| compound | theory | remark | electron barrier from the first layer into the second [eV] |
|---|---|---|---|
| interface of InGaP (37.5% In) with Ga (substrate: In0.4375Ga0.5625P(001)) | ML-HSE06 + SOC | this method failed a lab check | -0.23 |